Approximate values: calculated results with some random noise added.

The table lists the approximate HSE06 + spin-orbit coupling CBO (second layer relative to the first layer) for the junction between In<sub>0.125</sub>Ga<sub>0.875</sub>As<sub>0.125</sub>Sb<sub>0.875</sub> and In<sub>0.1875</sub>Al<sub>0.8125</sub>As<sub>0.3125</sub>Sb<sub>0.6875</sub>, (001) orientation, at the in-plane lattice constant of InAs as 0.7 eV.
Density functional theory with approximate HSE06 + spin-orbit coupling puts the CBO (second layer relative to the first layer) for the junction between GaAs and InAlP (18.75% In), (001) orientation, at the in-plane lattice constant of GaAs at -0.03 eV.
Using approximate HSE06 + spin-orbit coupling, we find that the CBO (second layer relative to the first layer) for the junction between Al<sub>0.0625</sub>Ga<sub>0.9375</sub>P<sub>0.875</sub>Sb<sub>0.125</sub> and AlAs, (001) orientation, at the in-plane lattice constant of Al<sub>0.3125</sub>Ga<sub>0.6875</sub>As is -0.06 eV.
Property: CBO (second layer relative to the first layer); system: the junction between In<sub>0.125</sub>Al<sub>0.375</sub>Ga<sub>0.5</sub>N and GaN, (10−10) orientation, at the in-plane lattice constant of GaN; approximate HSE06 + spin-orbit coupling value: -0.4 eV.
Question: For the junction between CdSTe (56.25% Te) and GaSb, (110) orientation, at the in-plane lattice constant of GaSb (remark: this method failed a lab check: barrier for electrons), what is the CBO (second layer relative to the first layer) in approximate HSE06 + spin-orbit coupling? Answer: about 0.4 eV.
Using approximate HSE06 + spin-orbit coupling, we find that the CBO (second layer relative to the first layer) for the junction between AlGaN (68.75% Al) and AlGaN (43.75% Al), (0001) orientation, at the in-plane lattice constant of AlN is -0.2 eV.
The approximate HSE06 + spin-orbit coupling value of the CBO (second layer relative to the first layer) for the junction between SiGe (9.375% Ge) and SiGe (28.125% Ge), (001) orientation, at the in-plane lattice constant of Si<sub>0.90625</sub>Ge<sub>0.09375</sub> is 0.04 eV.
Checked the approximate dielectric-dependent hybrid + spin-orbit coupling CBO (second layer relative to the first layer) for the junction between β-(Al<sub>0.125</sub>Ga<sub>0.875</sub>)<sub>2</sub>O<sub>3</sub> and β-Al<sub>0.75</sub>In<sub>0.25</sub>GaO<sub>3</sub>, (−201) orientation, at the in-plane lattice constant of β-Al<sub>0.75</sub>In<sub>0.25</sub>GaO<sub>3</sub> and got 0.29 eV.
What does approximate HSE06 + spin-orbit coupling give for the CBO (second layer relative to the first layer) of the junction between CdMgSe (6.25% Cd) and ZnSeTe (62.5% Te), (001) orientation, at the in-plane lattice constant of InP? 0.03 eV.
The approximate HSE06 + spin-orbit coupling number for the CBO (second layer relative to the first layer) of Hg0.1875Zn0.8125Se/MgS0.4375Se0.5625 on InP(001) is about 0.85 eV.
Density functional theory with approximate HSE06 + spin-orbit coupling puts the CBO (second layer relative to the first layer) for the junction between ZnSe and Zn<sub>0.4375</sub>Mg<sub>0.5625</sub>S<sub>0.5625</sub>Te<sub>0.4375</sub>, (001) orientation, at the in-plane lattice constant of ZnSe at about 0.6 eV.
System: the junction between ZnSTe (43.75% Te) and Hg<sub>0.5625</sub>Zn<sub>0.4375</sub>S<sub>0.8125</sub>Se<sub>0.1875</sub>, (001) orientation, at the in-plane lattice constant of GaAs; functional: approximate HSE06 + spin-orbit coupling; CBO (second layer relative to the first layer): -1.54 eV.
